# Approximate values from a learned model

[ML-DFT (r2SCAN)] amorphous Ga43Al33In24 oxide (remark: a learned potential made the glass): static relative permittivity ε_r = 11
[ML-DFT (r2SCAN)] amorphous Si61H33N6 at 2.264 g/cm³ (remark: a learned potential made the glass): static relative permittivity ε_r = 13
[ML-DFT (r2SCAN)] amorphous Si64Al36 oxynitride with 50% N (remark: a learned potential made the glass): static relative permittivity ε_r = 8
[ML-DFT (r2SCAN)] amorphous P37Si24Ca21Zr18 oxide (remark: a learned potential made the glass): static relative permittivity ε_r = 8
[ML-DFT (r2SCAN)] melt-quenched amorphous Al2O3-La2O3 (molar ratio 92:8) (remark: a learned potential made the glass): static relative permittivity ε_r = 10
[ML-DFT (r2SCAN)] melt-quenched amorphous In2O3-SnO2-Ga2O3 (34.6 mol% In2O3 and 12.5 mol% Ga2O3, balance SnO2) (remark: a learned potential made the glass): static relative permittivity ε_r = 15
[ML-DFT (r2SCAN)] melt-quenched amorphous ZrO2–Al2O3–Lu2O3–SiO2 (52.1 mol% ZrO2, 19.2 mol% Al2O3, 17.8 mol% Lu2O3, 11 mol% SiO2) (remark: a learned potential made the glass): static relative permittivity ε_r = 15
[ML-DFT (r2SCAN)] melt-quenched amorphous TiO2–HfO2–Al2O3 (50.8 mol% TiO2, 45.6 mol% HfO2, 3.6 mol% Al2O3) (remark: a learned potential made the glass): static relative permittivity ε_r = 23
[ML-DFT (r2SCAN)] melt-quenched amorphous ZrO2–TiO2–HfO2–Y2O3 (36 mol% ZrO2, 29.6 mol% TiO2, 28.6 mol% HfO2, 5.8 mol% Y2O3) (remark: a learned potential made the glass): static relative permittivity ε_r = 23
[ML-DFT (r2SCAN)] melt-quenched amorphous Te45Sb33Se13Mg9 (remark: a learned potential made the glass): static relative permittivity ε_r = 36
[ML-DFT (r2SCAN)] amorphous Ga9Te91 (remark: a learned potential made the glass): static relative permittivity ε_r = 35
[ML-DFT (r2SCAN)] melt-quenched amorphous ZrO2-TeO2-La2O3 (molar ratio 81.4:15.5:3.1) (remark: a learned potential made the glass): static relative permittivity ε_r = 22
[ML-DFT (r2SCAN)] melt-quenched amorphous Si0.72Hf0.2Ta0.08O1.41N0.42 (remark: a learned potential made the glass): static relative permittivity ε_r = 8
[ML-DFT (r2SCAN)] melt-quenched amorphous Se65Ge13Te12S10 (remark: a learned potential made the glass): static relative permittivity ε_r = 10
[ML-DFT (r2SCAN)] amorphous P51Zr49 oxide (remark: a learned potential made the glass): static relative permittivity ε_r = 10
[ML-DFT (r2SCAN)] melt-quenched amorphous Bi45Te31Se24 (remark: a learned potential made the glass): static relative permittivity ε_r = 35